Surrogate-model predictions for known or invented materials (not simulated directly)

With ML-r2SCAN+U, we obtain for Cs2Mn2IrPt2Rh6O22 in P3m1, No. 156 a magnetization of 0.067 T.
With ML-r2SCAN, we obtain for CaTi3Ge6IrO22 in P-31c, No. 163 a frequency of the strongest IR mode of 546 cm-1.
With ML-PBEsol+U, we obtain for BaCa2Ru2O7 in Cmc21 an elastic stiffness C11 of 272 GPa.
With ML-r2SCAN, we obtain for NiPd2Sb2 in I4/mmm, No. 139 a predicted band gap with SOC of 0.00 eV.
With ML-r2SCAN, we obtain for BaHfTi4CuO12 in C2, No. 5 a tensile modulus of 152 GPa.
With ML-r2SCAN+rVV10 shifted to the HSE06 gap, we obtain for TlGa7Hg7Se7Cl8 in P3m1, No. 156 a nc(589 nm) of 2.57.
With ML-r2SCAN, we obtain for Mg5As4S in I4/mmm, No. 139 a product of resistivity and electron mean free path along the least favourable axis of 143 ×10⁻¹⁶ Ω m².
Calculations on C13H14N2O6 in P1 (at 300 K) with ML-r2SCAN yield a heat-capacity-weighted anharmonic phonon linewidth as a percentage of frequency of 5.09.
Calculations on Cs4Zn2SnSi in Amm2, No. 38 with ML-r2SCAN+SOC yield a spin splitting ΔCB of 0.4 meV.
With ML-r2SCAN with HSE06 band edges, we obtain for a La interstitial (La_i) in LaGaO2 in Pnma, No. 62 (at the allowed chemical potentials that minimize its formation energy) (remark: further charges may be stable) a formation energy in the 0 charge state with the Fermi level at the valence band maximum of 6.22 eV.
Calculations on LaAl2Fe2 in I4/mmm, No. 139 with ML-r2SCAN yield an elastic stiffness C11 of 129 GPa.
With ML-r2SCAN+rVV10, we obtain for Bi2Se3(0001) on top of CaWO4(112) an interfacial dipole of -0.19 eV.